ML-r²SCAN predicts that KInAg2S3 [#122] (remark: without LO-TO splitting) has a top optical phonon of 330 cm-1.
ML-r²SCAN predicts that CsRbNbBO2F6 [#2] (remark: without LO-TO splitting) has a top optical phonon of 1298 cm-1.
ML-r²SCAN+rVV10 gives O14H16N14Zn [#12] (remark: without LO-TO splitting) a top optical phonon of 3583 cm-1.
ML-r²SCAN+U predicts that WScF6 [#148] (remark: without LO-TO splitting) has a top optical phonon of 630 cm-1.